Output of a DFT surrogate for known or invented materials (not calculations):

Task: estimate the ML-DFT-r2SCAN result for the Si (100)/HfGa3 interface.
Answer: interface energy 1.1 J/m²

Q: What does ML-DFT-r2SCAN give for TiVO3N in P21?
A: The electronic permittivity by r2SCAN is 9.

Task: estimate the ML-DFT-HSE06 result for Mg on the Ga site in AgGaSe2 in I-42d (remark: further charges may be stable).
Answer: transition level above valence band (0/-1) 0.0 eV

Q: What does ML-r2SCAN+rVV10 give for the ZrTeSe4 bilayer (remark: this method failed a lab check)?
A: The work of separation is 0.27 J/m².